# Estimates from a network trained on simulations for known or invented materials (not simulated directly)

Ti5VN8 [F-43m]
functional: ML-r2SCAN meta-GGA
Poisson ratio (ν): 0.30

YCuAgZn [F-43m]
functional: ML-r2SCAN meta-GGA
Poisson ratio (ν): 0.42

ordered Hf$_{0.5}$Ti$_{0.5}$Bi$_2$ [I422]
functional: ML-r2SCAN+rVV10
Poisson ratio (ν): 0.30

K2Cd2(SO4)3 [P212121]
functional: ML-r2SCAN meta-GGA
Poisson ratio (ν): 0.27

AgSbP$_2$Se$_6$ [P$\bar{1}$]
functional: ML-r2SCAN+rVV10
Poisson ratio (ν): 0.27

ScPt2Ge [Cmcm]
functional: ML-r2SCAN meta-GGA
Poisson ratio (ν): 0.33

GaMgSe$_2$ [P1]
functional: ML-r2SCAN+rVV10
Poisson ratio (ν): 0.31

Ni$_5$BaTe$_2$ [I4/mmm]
functional: ML-r2SCAN+rVV10
Poisson ratio (ν): 0.26